Surrogate-model predictions

B₂O₃(011̄1) (trigonal boria type)–V(110) interface by ML-estimated r²SCAN+rVV10 (remark: this method failed a lab check: a work of adhesion's change between two substrates) -> W_sep 1.44 J m⁻²
monoclinic MoTe₂(001)/rhombohedral RbLuSe₂(101̄4) by ML-estimated r²SCAN+rVV10 (remark: this method failed a lab check: work of separation) -> W_sep 0.34 J m⁻²
cubic GaAs(100)/cubic KMgF₃(110) by ML-estimated r²SCAN+rVV10 -> W_sep 0.46 J m⁻²
cubic NaBr(110)/cubic MgTe₂(110) by ML-estimated r²SCAN+rVV10 -> W_sep 0.35 J m⁻²
C2/c ZnSiO3(100) on C2/c LiTa3O8(010) by ML-estimated r²SCAN+rVV10 -> W_sep 1.43 J m⁻²
Fm-3m KCl(110) on R-3c Ga2O3(0001) by ML-estimated r²SCAN+rVV10 -> W_sep 0.87 J m⁻²
Im-3m Nb(110) on P63mc GaN(11-20) by ML-estimated r²SCAN+rVV10 (remark: this method failed a lab check: work of separation) -> W_sep 3.03 J m⁻²
orthorhombic Sc₂S₃(001)/cubic Cs₂GeF₆(110) by ML-estimated r²SCAN+rVV10 -> W_sep 0.43 J m⁻²
cubic Pd(111)/hexagonal LiO(0001) by ML-estimated r²SCAN+rVV10 (remark: this method failed a lab check: work of separation) -> W_sep 1.11 J m⁻²
cubic BAs(110)/trigonal CaMg₂Sb₂(0001) by ML-estimated r²SCAN+rVV10 -> W_sep 0.48 J m⁻²
I-43m Li3NbO4(110) on Fddd Ag2SO4(011) by ML-estimated r²SCAN+rVV10 -> W_sep 0.8 J m⁻²
rhombohedral Tl₂O(0001)/monoclinic ZrMo₂O₈(111̄) by ML-estimated r²SCAN+rVV10 -> W_sep 0.37 J m⁻²
SnO₂(101) (rutile type)–Hf(0001) interface by ML-estimated r²SCAN+rVV10 (remark: this method failed a lab check: a work of adhesion's change between two substrates) -> W_sep 6.22 J m⁻²
cubic BaMoO₃(100)/cubic YN(100) by ML-estimated r²SCAN+rVV10 (remark: this method failed a lab check: work of separation) -> W_sep 1.83 J m⁻²
tetragonal Ba₂ZrS₄(001)/cubic Bi₁₂SiO₂₀(100) by ML-estimated r²SCAN+rVV10 -> W_sep 0.73 J m⁻²
RuB₂(210) (ruthenium diboride type)–Au(001) interface by ML-estimated r²SCAN+rVV10 (remark: this method has passed no lab check, and failed one on pairs that react) -> W_sep 2.74 J m⁻²
rhombohedral Ti₅Al₂C₃(0001)/tetragonal Hf₂Ge(112) by ML-estimated r²SCAN+rVV10 -> W_sep 3.68 J m⁻²
trigonal Ag₂F(011̄1)/monoclinic NdCuS₂(001) by ML-estimated r²SCAN+rVV10 (remark: this method failed a lab check: work of separation) -> W_sep 1.32 J m⁻²
Im-3m Nb(110) on P4mm BaTiO3(100) by ML-estimated r²SCAN+rVV10 (remark: this method failed a lab check: work of separation) -> W_sep 2.78 J m⁻²
trigonal BaMg₂Bi₂(101̄1)/cubic LiZnN(110) by ML-estimated r²SCAN+rVV10 -> W_sep 1.09 J m⁻²
tetragonal RuO₂(100)/cubic SrF₂(111) by ML-estimated r²SCAN+rVV10 (remark: this method failed a lab check: work of separation) -> W_sep 0.72 J m⁻²
Fm-3m CaF2(110) on P-4m2 Si3Ge(112) [diamond structure (110)] by ML-estimated r²SCAN+rVV10 -> W_sep 1.01 J m⁻²
hexagonal TaB₂(0001)/monoclinic ScNbO₄(010) by ML-estimated r²SCAN+rVV10 (remark: this method failed a lab check: work of separation) -> W_sep 1.97 J m⁻²
orthorhombic LaRh(010)/trigonal La₂O₃(0001) by ML-estimated r²SCAN+rVV10 (remark: this method failed a lab check: work of separation) -> W_sep 0.81 J m⁻²